According to ML-HSE06, the (011) surface of Ca4ZnSe5 (Immm) (from the bulk band edges) has an ionisation energy of 5.41 eV.
At the ML-r2SCAN level, amorphous Sb52Sr30Sc18 oxide (remark: a learned potential made the glass) shows a formation energy per atom of -2.52 eV per atom.
At the ML-r2SCAN level, ScTiCu (P4/nmm) shows a bulk modulus B of 97 GPa.
At the ML-r2SCAN level, the (101) surface of Ir2AlSi (P4/mmm) shows a vacuum work function of 4.86 eV.
According to ML-r2SCAN, the (301̄) surface of copper calcium oxide CuCa₉O₁₀ (C2/m) (from the bulk band edges) has an ionisation energy of 3.59 eV.
At the ML-r2SCAN level, Sc₂GeSe (Pmmn) shows a bulk modulus B of 81 GPa.
At the ML-r2SCAN level, the Ca-Zn-Sn compound Ca₂ZnSn₂ (C2/m) shows a bulk modulus B of 45.5 GPa.
According to ML-HSE06 with spin–orbit coupling, a Si₀.₀₃₁₂₅Ge₀.₉₆₈₇₅/Si₀.₅₆₂₅Ge₀.₄₃₇₅ heterostructure, (110) orientation, at the in-plane lattice constant of GaAs (remark: this method failed a lab check) has a valence band discontinuity ΔEv (positive if higher in Si₀.₀₃₁₂₅Ge₀.₉₆₈₇₅) of 0.34 eV.